{"compound": "Co (0001) coating on Si-ended 312 MAX-type Ti3SiC2 (0001)", "method": "ML-r2SCAN+rVV10", "remark": "this method failed a lab check", "work of separation [J/m2]": 4.15}
{"compound": "Sb (0001) coating on rhenium diboride-type ReB2 (11−20)", "method": "ML-r2SCAN+rVV10", "remark": "this method failed a lab check", "work of separation [J/m2]": 1.78}
{"compound": "AgMg (110) coating on rock salt-type SrO (001)", "method": "ML-r2SCAN+rVV10", "remark": "this method failed a lab check", "work of separation [J/m2]": 0.76}
{"compound": "Nb (110) coating on ζ-Fe2N-type W2C (101)", "method": "ML-r2SCAN+rVV10", "remark": "this method failed a lab check", "work of separation [J/m2]": 4.81}
{"compound": "Pb(001) on NaCl(110) (rock salt structure)", "method": "ML-r2SCAN+rVV10", "remark": "this method failed a lab check", "work of separation [J/m2]": 0.26}
{"compound": "Ni(111) on TiSi-ended Ti5Si3(10−11) (Mn5Si3 structure)", "method": "ML-r2SCAN+rVV10", "remark": "this method failed a lab check", "work of separation [J/m2]": 4.12}
{"compound": "Al3Sc (111) coating on β-YF3-type YF3 (010)", "method": "ML-r2SCAN+rVV10", "remark": "this method failed a lab check", "work of separation [J/m2]": 0.41}
{"compound": "Ta(110) on Si-ended Mo3Si(110) (A15 structure)", "method": "ML-r2SCAN+rVV10", "remark": "this method failed a lab check", "work of separation [J/m2]": 4.60}